Surrogate-model predictions

Formula & Theory & Remark & Work of interfacial separation [J m-2] \\
\hline
orthorhombic Ru2Si(100) deposited on rhombohedral Ge4As2Te7(0001) & ML-estimated r2SCAN+rVV10 & this method failed a lab check: work of separation & 2.61 \\
P42/mnm RuO2(110) on Pnnm In4Te3(010) & ML-estimated r2SCAN+rVV10 & this method failed a lab check: work of separation & 0.65 \\